Surrogate-model predictions for materials that may not exist.

compound, method, remark, result
a-Hf0.6Tm0.4O1.8/SiGe, ML-r2SCAN with hybrid band edges, a learned potential made the glass; this method failed a lab check; 4f levels left out, conduction band offset (Hf0.6Tm0.4O1.8 relative to SiGe) 2.18 eV
a-Ta0.9Y0.1O2.4/Si, ML-r2SCAN with hybrid band edges, a learned potential made the glass; this method failed a lab check, conduction band offset (Ta0.9Y0.1O2.4 relative to Si) 0.69 eV
a-Nd0.6Ti0.4O1.7/4H-SiC, ML-r2SCAN with hybrid band edges, a learned potential made the glass; this method failed a lab check; 4f levels left out, conduction band offset (Nd0.6Ti0.4O1.7 relative to 4H-SiC) 0.01 eV
a-Zr0.8Sn0.2O2/ML MoTe2, ML-r2SCAN with hybrid band edges, a learned potential made the glass; this method failed a lab check, conduction band offset (Zr0.8Sn0.2O2 relative to MoTe2) 0.86 eV
a-Ho0.8Mg0.2O1.4/InGaAs2, ML-r2SCAN with hybrid band edges, a learned potential made the glass; this method failed a lab check; 4f levels left out, conduction band offset (Ho0.8Mg0.2O1.4 relative to InGaAs2) 2.52 eV
amorphous Ge2Sc2O7 on Ge, ML-r2SCAN with hybrid band edges, a learned potential made the glass; this method failed a lab check, conduction band offset (Ge2Sc2O7 relative to Ge) 2.03 eV
a-Tb0.9Hf0.1O1.55/GaAs, "ML-r2SCAN with hybrid band edges, after melting in r2SCAN", this method failed a lab check; 4f levels left out, conduction band offset (Tb0.9Hf0.1O1.55 relative to GaAs) 1.75 eV
a-Be0.6Pr0.4O2.2/GaN, ML-r2SCAN with hybrid band edges, a learned potential made the glass; this method failed a lab check; 4f levels left out, conduction band offset (Be0.6Pr0.4O2.2 relative to GaN) 2.31 eV
a-Ta0.9Tm0.1O2.4/GaSb, ML-r2SCAN with hybrid band edges, a learned potential made the glass; this method failed a lab check; 4f levels left out, conduction band offset (Ta0.9Tm0.1O2.4 relative to GaSb) 1.38 eV
a-Si0.7Nb0.3O2.15/GaSb, ML-r2SCAN with hybrid band edges, a learned potential made the glass; this method failed a lab check, conduction band offset (Si0.7Nb0.3O2.15 relative to GaSb) 1.79 eV
a-Hf0.5Sc0.5O1.27N0.32/GaN, ML-r2SCAN with hybrid band edges, a learned potential made the glass; this method failed a lab check, conduction band offset (Hf0.5Sc0.5O1.27N0.32 relative to GaN) 1.29 eV
amorphous Ga0.9Zn0.1O1.05N0.26 on GaN, ML-r2SCAN with hybrid band edges, a learned potential made the glass; this method failed a lab check, conduction band offset (Ga0.9Zn0.1O1.05N0.26 relative to GaN) 0.11 eV
a-BYO3/ML WS2, ML-r2SCAN with hybrid band edges, a learned potential made the glass; this method failed a lab check, conduction band offset (BYO3 relative to WS2) 2.91 eV
a-Al2S3/InGaSb2, ML-r2SCAN with hybrid band edges, a learned potential made the glass; this method failed a lab check, conduction band offset (Al2S3 relative to InGaSb2) 2.42 eV
a-Ti0.9N0.1O1.95/ML WS2, ML-r2SCAN with hybrid band edges, a learned potential made the glass; this method failed a lab check, conduction band offset (Ti0.9N0.1O1.95 relative to WS2) -0.07 eV
amorphous Ca0.6Si0.4O1.02N0.25 on GaN, ML-r2SCAN with hybrid band edges, a learned potential made the glass; this method failed a lab check, conduction band offset (Ca0.6Si0.4O1.02N0.25 relative to GaN) 1.97 eV
a-La0.9Ga0.1O1.5/InGaAs2, ML-r2SCAN with hybrid band edges, a learned potential made the glass; this method failed a lab check, conduction band offset (La0.9Ga0.1O1.5 relative to InGaAs2) 2.73 eV
a-Ga2O3/InGaP2, ML-r2SCAN with hybrid band edges, a learned potential made the glass; this method failed a lab check, conduction band offset (Ga2O3 relative to InGaP2) -0.08 eV
a-Ta0.7Al0.3O2.2/Ge, ML-r2SCAN with hybrid band edges, a learned potential made the glass; this method failed a lab check, conduction band offset (Ta0.7Al0.3O2.2 relative to Ge) 1.91 eV
a-Mg2Sm2O5/3C-SiC, ML-r2SCAN with hybrid band edges, a learned potential made the glass; this method failed a lab check; 4f levels left out, conduction band offset (Mg2Sm2O5 relative to 3C-SiC) 2.66 eV
a-Hf2Ta2O9/Si3Ge, ML-r2SCAN with hybrid band edges, a learned potential made the glass; this method failed a lab check, conduction band offset (Hf2Ta2O9 relative to Si3Ge) 1.19 eV
amorphous Y0.5Ca0.5O0.76N0.33 on 4H-SiC, ML-r2SCAN with hybrid band edges, a learned potential made the glass; this method failed a lab check, conduction band offset (Y0.5Ca0.5O0.76N0.33 relative to 4H-SiC) -0.66 eV
amorphous Ho0.5Pr0.5O1.29N0.14 on 4H-SiC, ML-r2SCAN with hybrid band edges, a learned potential made the glass; this method failed a lab check; 4f levels left out, conduction band offset (Ho0.5Pr0.5O1.29N0.14 relative to 4H-SiC) -0.08 eV
amorphous Dy0.7Si0.3O1.65 on 4H-SiC, ML-r2SCAN with hybrid band edges, a learned potential made the glass; this method failed a lab check; 4f levels left out, conduction band offset (Dy0.7Si0.3O1.65 relative to 4H-SiC) 1.00 eV